Neural-network predictions for possibly hypothetical materials

With ML-r2SCAN+rVV10, we obtain for Ba2Pd3ZnSe4 [P-4m2] an unscreened plasma energy of the conduction electrons of 2.80 eV. With ML-DFT-r2SCAN, we obtain for Pt₃Pd₄Ga₂ [C2/m] an unscreened plasma energy of the conduction electrons of 4.22 eV. Calculations on Rh4FeMg5 [Pmmm] with ML-DFT-r2SCAN yield an unscreened plasma energy of the conduction electrons of 4.56 eV. Calculations on CuV₂Se₄ [Fd3̄m] with ML-DFT-r2SCAN yield an unscreened plasma energy of the conduction electrons of 1.68 eV. With ML-DFT-r2SCAN, we obtain for CaRu2Pd [Pnma] an unscreened plasma energy of the conduction electrons of 3.64 eV. Calculations on Pt₂AuIn [I4/mmm] with ML-DFT-r2SCAN yield an unscreened plasma energy of the conduction electrons of 6.87 eV. Calculations on Zr₇B [Fm3̄m] with ML-DFT-r2SCAN yield an unscreened plasma energy of the conduction electrons of 4.36 eV. Calculations on SrSn₂In₅ [Immm] with ML-DFT-r2SCAN yield an unscreened plasma energy of the conduction electrons of 5.23 eV. With ML-DFT-r2SCAN, we obtain for YCuSi₃ [I4mm] an unscreened plasma energy of the conduction electrons of 5.06 eV. With ML-DFT-r2SCAN, we obtain for Sr₉La₃Mg₈Zn₄ [Pm3̄n] an unscreened plasma energy of the conduction electrons of 1.82 eV. Calculations on ScMg₂Rh [I4/mmm] with ML-DFT-r2SCAN yield an unscreened plasma energy of the conduction electrons of 4.52 eV. With ML-DFT-r2SCAN, we obtain for AuIn₈Bi₂ [P2₁/m] an unscreened plasma energy of the conduction electrons of 5.13 eV. With ML-DFT-r2SCAN, we obtain for ScOsAg2Sn2 [P3m1] an unscreened plasma energy of the conduction electrons of 3.47 eV. With ML-DFT-r2SCAN, we obtain for ScPd5Al2 [Pbam] an unscreened plasma energy of the conduction electrons of 3.45 eV. With ML-DFT-r2SCAN, we obtain for Ba₂Ni₁₂P₇ [P6̄] an unscreened plasma energy of the conduction electrons of 2.52 eV. With ML-DFT-r2SCAN, we obtain for YNi2Au [P4/mmm] an unscreened plasma energy of the conduction electrons of 2.86 eV. With ML-DFT-r2SCAN, we obtain for Th₆AuSb [R3̄] an unscreened plasma energy of the conduction electrons of 3.10 eV. With ML-r2SCAN+rVV10, we obtain for Pt₂RhLa₆ [P3̄1m] an unscreened plasma energy of the conduction electrons of 2.81 eV. With ML-DFT-r2SCAN, we obtain for Hf₅Mn₅Zn₈Ru₂ [I4/mmm] an unscreened plasma energy of the conduction electrons of 2.23 eV. With ML-DFT-r2SCAN, we obtain for Cr₄Mn₂Al₅ [P2/m] an unscreened plasma energy of the conduction electrons of 2.12 eV. Calculations on Sr₄ONF₂ [P2/m] with ML-DFT-r2SCAN yield an unscreened plasma energy of the conduction electrons of 3.22 eV. Calculations on Dy₂Zn₁₇ [P6₃/mmc] with ML-DFT-r2SCAN yield an unscreened plasma energy of the conduction electrons of 4.24 eV. With ML-DFT-r2SCAN, we obtain for Y₆As₂TeSe₃ [C2/m] an unscreened plasma energy of the conduction electrons of 3.64 eV. With ML-DFT-r2SCAN, we obtain for AlCoNiRh [Pmmm] an unscreened plasma energy of the conduction electrons of 4.99 eV. Calculations on Sr₂Cu₆Pt [P3̄m1] with ML-DFT-r2SCAN yield an unscreened plasma energy of the conduction electrons of 4.17 eV. With ML-DFT-r2SCAN, we obtain for Ta₆Mo₂Cd [C2/m] an unscreened plasma energy of the conduction electrons of 3.66 eV. With ML-DFT-r2SCAN, we obtain for La3Au2Cu [Cmmm] an unscreened plasma energy of the conduction electrons of 4.95 eV. Calculations on CoCrP₂ [I4̄2d] with ML-DFT-r2SCAN yield an unscreened plasma energy of the conduction electrons of 2.72 eV. Calculations on Ba2NiCu [P4/mmm] with ML-DFT-r2SCAN yield an unscreened plasma energy of the conduction electrons of 3.61 eV. With ML-DFT-r2SCAN, we obtain for NbCo₃Ru₂ [P4/mmm] an unscreened plasma energy of the conduction electrons of 4.63 eV. With ML-DFT-r2SCAN, we obtain for SiPt₂Ge [I4/mmm] an unscreened plasma energy of the conduction electrons of 5.24 eV. Calculations on Zr3Mn7AlFe [Cmme] with ML-DFT-r2SCAN yield an unscreened plasma energy of the conduction electrons of 1.74 eV.